Output of a DFT surrogate for real and hypothetical materials.

At the ML-r2SCAN+rVV10 level, BaNi8P4 (space group I4/m) shows a 650 nm reflectance of 55.7 %. According to ML-r2SCAN, InNi₃Sb₈ (space group #63) has a volume-normalized absorption cross section of a small nanosphere in water (400–700 nm) of 10.4 μm²/μm³. At the ML-r2SCAN+rVV10 and r2SCAN level, CaGa₂Te₄ (space group #125) shows an average ħω_LO of 21.5 meV. According to ML-r2SCAN, AlCaMg₅ (space group #15) has a T_lum (film thickness 10 nm) of 22.0 %. According to ML-r2SCAN, N3Zn2Al (space group Cmmm) has a cohesive energy (E_coh) of 3.91 eV/atom. According to ML-r2SCAN+rVV10, BiFO₆Ta₂ (space group #74) has a density-of-states mass md* for holes of 4.0 m_0. At the ML-r2SCAN+rVV10 level, In₂NTe (space group #141) shows an interband ε2 at 1.25 eV of 3.77. According to ML-r2SCAN and HSE06, B₄EuGa₃O₁₂ (space group #5) has a refractive index anisotropy (Δn) of 0.094. At the ML-r2SCAN level, Li₄O₁₂SbTa₂V (space group #156) shows a frequency of the strongest IR mode of 509 cm^-1. According to ML-r2SCAN, La₆N₈Ta (space group #225) has a solar absorptance of an opaque sample of 74.8 %. At the ML-HSE06 level, CaGa2MoO6 (space group P21/c) shows a predicted E_gap with SO coupling of 2.10 eV. According to ML-r2SCAN shifted to the HSE06 gap, HfN₃RbZr (space group #63) has a n (E ∥ c, λ = 589 nm) of 2.66.